These calculated values have been blurred a little, so none is exact.

We report the approximate LDA (VASP, on a learned potential's structure) segregation energy per defect for the Cu Σ13(134) GB with substitutional S at the small-volume site as about -0.69 eV.
Using approximate r²SCAN (Ansatz, on a learned potential's structure, mesh ang: 31.5), we find that the segregation energy per defect for a Σ17(410) grain boundary in Cu with O for its roomy atom is -1.1 eV.
The short answer is that the approximate HSE06 (VASP, on a learned potential's structure, coarse mesh) segregation energy per defect for the Mo Σ9(114) GB with S segregated to the spacious substitutional site is -1.52 eV.
Based on approximate LDA (Quantum ESPRESSO, on a learned potential's structure, mesh ang: 32), the segregation energy per defect for the Ru (10-11) grain boundary with C at interstitial site 1 is estimated at about -0.6 eV.
The approximate LDA (VASP, on a learned potential's structure) value of the segregation energy per defect for a Σ = 19 (331) grain boundary in Ir with P inserted into cavity 1 is -2.2 eV.
This section concerns a Σ13(134) Mo grain boundary with O at interstitial site 1, whose segregation energy per defect in approximate r²SCAN (VASP, on a learned potential's structure, cutoff ev: 450, grain ang: 14, mesh ang: 32, relaxed ang: 10, semicore: True) is -2.9 eV.
Density functional theory with approximate r²SCAN (Ansatz, relaxing) puts the segregation energy per defect for a Σ27(115) grain boundary in Cu with C in hole 1 and C for its roomy atom and its tight atom taken out at -1.75 eV.
Within the approximate r²SCAN (Ansatz, on a learned potential's structure, coarse mesh) approximation, the segregation energy per defect for a Σ3(111) twin boundary in W with H occupying interstitial position 1 takes the value about -0.93 eV.
